Estimated by a model fitted to DFT

With estimated HSE, we obtain for boron incorporated on the indium sublattice next to tungsten incorporated on the indium sublattice in bixbyite indium sesquioxide an Eb (B_In^{0} + W_In^{3+} ⇌ (B_In-W_In)^{3+}, energy cost of separating the pair) of 0.6 eV.